Estimates for ideal, clean interfaces

P63/mmc Ru(10-10) on P3121 BaZnO2(10-10) by surrogate r2SCAN+rVV10 (remark: this method failed a lab check: work of separation) → work of separation 2.22 J/m^2
ζ-Fe2N-type divanadium carbide (111)/aluminum(001) interface by surrogate r2SCAN+rVV10 (remark: this method has passed no lab check, and failed one on pairs that react) → work of separation 3.37 J/m^2
beryllium(10-11)/titanium aluminide (110) by surrogate r2SCAN+rVV10 → work of separation 3.12 J/m^2
Pmc21 ScAlN2(010) [wurtzite (10-10)] on I41/amd GdVO4(110) by surrogate r2SCAN+rVV10 → work of separation 2.03 J/m^2
hexagonal molybdenum disulfide (0001)/magnesium bromide (0001) by surrogate r2SCAN+rVV10 → work of separation 0.21 J/m^2
R-3m Bi4Se3(0001) on Ibam V6Si5(110) by surrogate r2SCAN+rVV10 → work of separation 1.91 J/m^2
Ta3Al2C(110)/CuAu3(110) by surrogate r2SCAN+rVV10 → work of separation 4 J/m^2
HoNiSb(110)/silver aluminum telluride (101) by surrogate r2SCAN+rVV10 → work of separation 1.09 J/m^2